Formula, Space group, Method, Result
tetragonal Mg2SnGeP4, #82, ML-r2SCAN, electronic permittivity 8.2
monoclinic Li2In4Ge2Te6Se5, #9, ML-r2SCAN, electronic permittivity 7.37
LiZn2AlSe4, P21/c, ML-r2SCAN, electronic permittivity by r2SCAN 5.32
monoclinic AgHg2BSe2S2, #8, ML-r2SCAN and r2SCAN+rVV10, electronic permittivity 9.0
NaPaS3, Pm-3m, ML-r2SCAN, electronic permittivity by r2SCAN 7.79
orthorhombic Bi2ZrO5, #62, ML-r2SCAN0, electronic permittivity 5.60
orthorhombic Ga2Al2Sb2O9, #55, ML-HSE06, electronic permittivity 3.78
monoclinic K2BaZn2S4, #12, ML-r2SCAN+rVV10 and PBEsol+U, electronic permittivity 4.58
Mg3ZnTe2S2, Pca21, ML-r2SCAN and r2SCAN+rVV10, electronic permittivity 4.92
orthorhombic CuGaF5, #71, ML-r2SCAN, electronic permittivity 2.44
rhombohedral CaNiPd3O8, #166, ML-r2SCAN, electronic permittivity 6.06
Sr5SnTe6, C2/m, ML-HSE06, electronic permittivity 6.44
monoclinic Sr2PaP3, #12, ML-HSE06, electronic permittivity 9.7
orthorhombic KNaZrTe3, #47, ML-HSE06, electronic permittivity 7.78
rhombohedral NaAu3SeS, #166, ML-r2SCAN, electronic permittivity by r2SCAN 7.50
monoclinic SnGeSe2, #8, ML-HSE06, electronic permittivity 19.6
rhombohedral Sr7CaTi2O12, #155, ML-r2SCAN, electronic permittivity 3.87
tetragonal Mg2GeSiAs4, #82, ML-r2SCAN, electronic permittivity by r2SCAN 9.3
Ag2SnTeS2, Cmcm, ML-r2SCAN, electronic permittivity by r2SCAN 8.8
rhombohedral Mn3AlI7, #148, ML-r2SCAN+rVV10 and HSE06, electronic permittivity 4.84
Ba2(C3O3I3)(OCI), I4/mmm, ML-r2SCAN, electronic permittivity 3.37
orthorhombic Ag2U2O7, #63, ML-r2SCAN, electronic permittivity 5.33
orthorhombic MgZn2Te3, #44, ML-HSE06, electronic permittivity 6.44
Tl3Y3HfS8, R-3m, ML-r2SCAN, electronic permittivity by r2SCAN 6.42
monoclinic Mg2ZnO3, #15, ML-r2SCAN+U, electronic permittivity 3.46
monoclinic Na2Ca3(O2)4, #15, ML-r2SCAN, electronic permittivity by r2SCAN 2.84
orthorhombic Rb4SF2, #65, ML-r2SCAN, electronic permittivity by r2SCAN 2.65
rhombohedral MgGaAsSe, #160, ML-r2SCAN, electronic permittivity by r2SCAN 7.28
trigonal LaBiO2Cl2, #149, "ML-HSE06, on the structure from r2SCANh", electronic permittivity in HSE06 4.26
rhombohedral YI3, #148, ML-r2SCAN and r2SCAN+rVV10, electronic permittivity 4.13
rhombohedral Li2MgNi3O8, #166, ML-HSE06, electronic permittivity 5.76
Rb3CuO3, R3, "ML-HSE06, on the structure from r2SCAN+U", electronic permittivity 3.12